Machine-learning estimates, not calculations

monoclinic HfO2 (P21/c), Re on Hf's site next to Sn on Hf's site | ML-hybrid DFT (HSE06) | binding energy (energy released on pairing) for (Re_{Hf}-Sn_{Hf})²⁻ formed from Re_{Hf}⁰ + Sn_{Hf}²⁻: 0.13 eV
4H-silicon carbide, nearest-neighbor C_{i}–Co_{i} pair | estimated hybrid DFT (HSE06) | binding energy (energy released on pairing) for neutral pair from neutral constituents: 2.3 eV